BiTaNbIr [F-43m] by ML-r²SCAN → interband ε2 (3 eV) 26.1
SrMgBaY2 [I-4m2] by ML-r²SCAN → lowest plasmon 9.1 eV